Within ML-DD-RSH-CAM, Nb replacing Sn (NbSn) in chalcopyrite zinc tin antimonide (remark: further charges may be stable) is found to have an acceptor level (0/1-) above Ev of 0.3 eV. An As vacancy defect (VAs) in AsKRa (Pnma) was studied in ML-r2SCAN with HSE06 band edges (remark: further charges may be stable), where its acceptor level (0/1-) above Ev equals 1.7 eV. Within ML-HSE06 hybrid DFT, a Ca vacancy defect (VCa) in CaSiSr (Pnma) (remark: further charges may be stable) is found to have an acceptor level (0/1-) above Ev of 0.1 eV. Within ML-HSE06 hybrid DFT, a Te vacancy defect (VTe) in BiCu2In5S7Te3 (C2) (remark: further charges may be stable) is found to have an acceptor level (0/1-) above Ev of 1.2 eV. Within ML-r2SCAN with HSE06 band edges, Li replacing Cd (LiCd) in Cd2P4SiSn (I-4) (remark: further charges may be stable) is found to have an acceptor level (0/1-) above Ev of 0.0 eV. Within ML-DD-RSH-CAM, a H vacancy defect (VH) in LiBH4 (lithium borohydride) (P42/nmc) (remark: further charges may be stable) is found to have an acceptor level (0/1-) above Ev of 7.2 eV. Pd on Sc's site in ScSbSe3 (P4212) was studied in ML-HSE06 hybrid DFT (remark: further charges may be stable), where its acceptor level (0/1-) above Ev equals 0.2 eV. Within ML-r2SCAN+rVV10 with HSE06 band edges, Si replacing As (SiAs) in AsCuKRb (P6322) (remark: further charges may be stable) is found to have an acceptor level (0/1-) above Ev of 0.9 eV. A Nb vacancy defect (VNb) in GaMgNbOs (F-43m) was studied in ML-HSE06 hybrid DFT (remark: further charges may be stable), where its acceptor level (0/1-) above Ev equals 0.2 eV. Fe replacing Nb (FeNb) in YNbO4 (yttrium niobate) (C2/c) was studied in ML-HSE06 hybrid DFT (remark: further charges may be stable), where its acceptor level (0/1-) above Ev equals 1.5 eV. N replacing S (NS) in ClO4PrS (P21/c) was studied in ML-r2SCAN with HSE06 band edges (remark: further charges may be stable; 4f levels left out), where its acceptor level (0/1-) above Ev equals 2.4 eV. N replacing Se (NSe) in LiInSe2 (lithium indium diselenide) (Pna21) was studied in ML-HSE06 hybrid DFT (remark: further charges may be stable), where its acceptor level (0/1-) above Ev equals 0.9 eV.